Machine-learning estimates, not calculations

| crystal | space group | case | functional | remark | result |
|---|---|---|---|---|---|
| 4H-SiC | No. 186 | migration of the N_Si–Va_Si pair, +2 charge state | ML-estimated HSE06 | - | migration barrier 7.27 eV |
| baddeleyite-type HfO₂ | - | Hf interstitial adjacent to a La substitutional on Hf | ML-HSE06 | shallow levels aren't counted | ε(+3/+2) − Ev 3.69 eV |